Predictions of a model fitted to DFT (not simulated directly).

We ran ML-DFT (r2SCAN) on monoclinic MgPtMoO6 [#13] and found that its effective mass (holes) is 2.4 m_0.